Surrogate-model predictions

Task: estimate the ML-predicted r2SCAN+rVV10 result for the Nb (110)/B-ended YB$_2$ (0001) (aluminium diboride structure) interface (remark: this method has passed no lab check, and failed one on pairs that react).
Answer: work of separation W$_{sep}$ 6.44 J/m^2

Task: estimate the ML-predicted r2SCAN+rVV10 result for tetragonal MnAl (001) on top of orthorhombic Te$_2$SO$_7$ (010) (remark: this method failed a lab check: work of separation).
Answer: work of separation W$_{sep}$ 1.27 J/m^2

Task: estimate the ML-predicted r2SCAN+rVV10 result for stannite Cu$_2$CdGeTe$_4$ (001) on top of cubic ZnSe$_2$ (100).
Answer: work of separation W$_{sep}$ 0.5 J/m^2